{"formula": "Ca2Mg4RuIr", "sg": "Amm2", "xc": "ML-r2SCAN", "Im ε_inter at ħω = 0.75 eV": 44.1}
{"formula": "BaSrCuSbAs", "sg": "No. 44", "xc": "ML-r²SCAN+rVV10", "Im ε_inter at ħω = 0.75 eV": 3.79}
{"formula": "La2Pd4InAs3", "sg": "No. 115", "xc": "ML-r2SCAN", "Im ε_inter at ħω = 0.75 eV": 35.8}
{"formula": "Cr3Ir5B2", "sg": "No. 127", "xc": "ML-r2SCAN", "Im ε_inter at ħω = 0.75 eV": 42.4}
{"formula": "Ba4AgGe2Pd11", "sg": "No. 164", "xc": "ML-r2SCAN", "Im ε_inter at ħω = 0.75 eV": 25.5}
{"formula": "Y2MgNi2", "sg": "Immm", "xc": "ML-r2SCAN", "Im ε_inter at ħω = 0.75 eV": 42.7}
{"formula": "Y2AgGa", "sg": "No. 225", "xc": "ML-r2SCAN", "Im ε_inter at ħω = 0.75 eV": 28.7}
{"formula": "Sr4AlZn4Pd4", "sg": "No. 69", "xc": "ML-r2SCAN", "Im ε_inter at ħω = 0.75 eV": 45.2}
{"formula": "Sr2Au4Zn5", "sg": "Fmmm", "xc": "ML-r2SCAN", "Im ε_inter at ħω = 0.75 eV": 52}
{"formula": "Sr3Zn3Ga8", "sg": "No. 71", "xc": "ML-r2SCAN", "Im ε_inter at ħω = 0.75 eV": 46.9}
{"formula": "Mg5Zn2Ga", "sg": "No. 140", "xc": "ML-r2SCAN", "Im ε_inter at ħω = 0.75 eV": 104}
{"formula": "CaMg2Zn10Rh7", "sg": "No. 194", "xc": "ML-r2SCAN", "Im ε_inter at ħω = 0.75 eV": 47.4}
{"formula": "Y5GaGe", "sg": "No. 123", "xc": "ML-r2SCAN", "Im ε_inter at ħω = 0.75 eV": 32.1}
{"formula": "CaPt2Sb", "sg": "No. 225", "xc": "ML-r2SCAN", "Im ε_inter at ħω = 0.75 eV": 33.1}
{"formula": "BaCa2Ga3", "sg": "No. 65", "xc": "ML-r2SCAN", "Im ε_inter at ħω = 0.75 eV": 29.2}
{"formula": "CuPt2Zn", "sg": "P63/mcm", "xc": "ML-r2SCAN", "Im ε_inter at ħω = 0.75 eV": 33.4}
{"formula": "La2NiSi", "sg": "No. 38", "xc": "ML-r2SCAN", "Im ε_inter at ħω = 0.75 eV": 41.7}
{"formula": "Sr2Ni3CuAs4", "sg": "No. 115", "xc": "ML-r2SCAN", "Im ε_inter at ħω = 0.75 eV": 43.2}
{"formula": "La3Rh6RuB2", "sg": "R-3m", "xc": "ML-r2SCAN", "Im ε_inter at ħω = 0.75 eV": 48.8}
{"formula": "Y3Au2Sn4", "sg": "C2/m", "xc": "ML-r2SCAN", "Im ε_inter at ħω = 0.75 eV": 33.9}
{"formula": "NiGa3Zn4", "sg": "No. 123", "xc": "ML-r2SCAN", "Im ε_inter at ħω = 0.75 eV": 67}
{"formula": "BaPd2Ge2", "sg": "No. 15", "xc": "ML-r2SCAN", "Im ε_inter at ħω = 0.75 eV": 33.8}
{"formula": "Mn5GaSi2", "sg": "No. 140", "xc": "ML-r2SCAN", "Im ε_inter at ħω = 0.75 eV": 42.3}
{"formula": "Ca2Mg4AlAg3", "sg": "No. 115", "xc": "ML-r2SCAN", "Im ε_inter at ħω = 0.75 eV": 55}
{"formula": "Sc6Mo5Ir", "sg": "No. 71", "xc": "ML-r2SCAN", "Im ε_inter at ħω = 0.75 eV": 52}
{"formula": "Ni6CoAl", "sg": "No. 123", "xc": "ML-r2SCAN", "Im ε_inter at ħω = 0.75 eV": 55}
{"formula": "CaNd5Mg3", "sg": "No. 193", "xc": "ML-r2SCAN", "Im ε_inter at ħω = 0.75 eV": 50.3}
{"formula": "SmRh", "sg": "Pm-3m", "xc": "ML-r2SCAN", "Im ε_inter at ħω = 0.75 eV": 53}
{"formula": "V2CuTi", "sg": "No. 11", "xc": "ML-r2SCAN", "Im ε_inter at ħω = 0.75 eV": 53}
{"formula": "Mg8PdIr2", "sg": "No. 63", "xc": "ML-r2SCAN", "Im ε_inter at ħω = 0.75 eV": 52}
{"formula": "Th14Zr2InN17", "sg": "P21", "xc": "ML-r2SCAN", "Im ε_inter at ħω = 0.75 eV": 33.7}
{"formula": "TiMo3Ir4", "sg": "No. 123", "xc": "ML-r2SCAN", "Im ε_inter at ħω = 0.75 eV": 31.6}